Estimated by a model fitted to DFT

formula	method	remark	result
Cmcm Y3Ge4(001) on Fm-3m Ir(110)	surrogate r2SCAN+rVV10	-	work of separation per unit area 4.2 J/m²
P4/nmm SrTiN2(001) on Fm-3m AgBr(100)	surrogate r2SCAN+rVV10	-	work of separation per unit area 1.3 J/m²
Pm-3m VTc(110) on R-3c TeO3(12-32)	surrogate r2SCAN+rVV10	this method failed a lab check: work of separation	work of separation per unit area 5.3 J/m²
I-42d CdSnAs2(110) on F-43m GaSb(110)	surrogate r2SCAN+rVV10	-	work of separation per unit area 1.4 J/m²
Fm-3m ScS(100) on P6/mmm YCu5(10-10)	surrogate r2SCAN+rVV10	-	work of separation per unit area 1.5 J/m²
Pnma Ir2Si(001) on Pnma ZrPtGe(001)	surrogate r2SCAN+rVV10	-	work of separation per unit area 3.8 J/m²
W(110) on W5Si3(101) (W5Si3 structure)	surrogate r2SCAN+rVV10	this method has passed no lab check, and failed one on pairs that react	interface separation energy 5 J/m²
Fddd Sc2Te3(001) on F-43m HoAuSn(110)	surrogate r2SCAN+rVV10	-	work of separation per unit area 1.2 J/m²
Fm-3m Al(110) on I41md TaAs(103)	surrogate r2SCAN+rVV10	-	work of separation per unit area 1.6 J/m²
Fm-3m Au(110) on Im-3m Na(111)	surrogate r2SCAN+rVV10	-	work of separation per unit area 1.9 J/m²
I-42m Zr3GeO8(101) on Pca21 HfO2(210)	surrogate r2SCAN+rVV10	-	work of separation per unit area 3.4 J/m²
Pm-3m MgAu(110) on P63/m Nb3S4(10-10)	surrogate r2SCAN+rVV10	-	work of separation per unit area 1.6 J/m²